| compound | space group | system | method | remark | result |
|---|---|---|---|---|---|
| glassy Hf41Ge15Se44 | - | - | ML-r2SCAN | a learned potential made the glass | static dielectric constant 18 |
| hafnium (Hf) | P6_3/mmc, No. 194 | dilute Al dopant | ML-r2SCAN | - | heat of solution from its element -0.6 eV |
| Ca2Sb | I4/mmm, No. 139 | - | ML-r²SCAN+rVV10 | without LO-TO splitting | top optical phonon 236 cm⁻¹ |
| glassy Ge20As25Sb25Se30 | - | - | ML-r2SCAN | a learned potential made the glass | static dielectric constant 22 |